None of the values below was calculated or measured; each is a machine-learned estimate of what the named method would yield. Some random noise has been added.

System: the N_{i}–Ta_{i} center in cubic In2O3; functional: surrogate HSE06; pair binding energy (energy released on pairing) for neutral defects: about 4.6 eV.
Note that the surrogate r2SCAN solute segregation energy (energy with the dopant at its preferred interface site less that with it in the semiconductor) for a substitutional P atom at the RhBi/Si(001) interface (remark: an idealized interface) is -0.9 eV.
The interface segregation energy (lowest-energy interface site minus semiconductor bulk site) that surrogate r2SCAN assigns to a single Fe interstitial placed at the Ca5Ge3-on-Ge(001) interface (remark: an idealized interface) is about -1.3 eV.
The surrogate r2SCAN+rVV10 prediction for the relaxed separation energy per unit area of rock salt-type ZrC(110) coated with Cu(001), with Ti at 0.25 monolayer coverage at the boundary (remark: this method has passed no lab check, and failed one on pairs that react) is about 3.3 J/m^2.
For a system consisting of a defect pair of C substituting for O and Ga substituting for La in A-La₂O₃, the surrogate HSE06 binding energy (positive if they attract) (between neutral defects) is 1.0 eV.
The short answer is that the surrogate r2SCAN segregation energy (best interface site versus semiconductor bulk, negative values favour pile-up) for Ta on Ge(111) with N at an interstitial site at the interface (remark: an idealized interface) is about -5.10 eV.
Note that the surrogate r2SCAN segregation energy for an interstitial N atom at the boundary between Si(111) and a film of Ni3Ge (Cu3Au type) (remark: an idealized interface) is -2.5 eV.
This section concerns the Ta–Zr complex (Ta_Ge–Zr_i) in zinc-blende Si0.5Ge0.5 (ordered alloy), whose complex binding energy (energy cost of separating the pair) for neutral pair from neutral constituents in surrogate HSE06 is about 1.89 eV.
Next is the CuPd(110)/GeO2(110) (rutile type) junction incorporating 5.6 atoms/nm² of B (remark: this method failed a lab check: a work of adhesion's change between two substrates), where surrogate r2SCAN+rVV10 puts the relaxed adhesion energy (work per area to split the interface, minimized over which surface keeps the impurity) at 1.7 J/m^2.
